Calculated results with some random noise added

At the approximate HSE06 level, interstitial H in zinc-blende ZnS (F-43m) shows a (+1/-1) level measured from the valence band maximum of 1.68 eV.